# Surrogate-model predictions for real and hypothetical materials

With ML-r2SCAN+rVV10 with HSE06 band edges, we obtain for an ErSb(100) contact on InS(100) (remark: this method failed a lab check; 4f levels left out) a Schottky barrier height for electrons of -0.01 eV.
Calculations on the 1T-TaS2/ML BiOI junction with ML-r2SCAN+rVV10 yield an unrelaxed work of adhesion of 0.25 J/m2.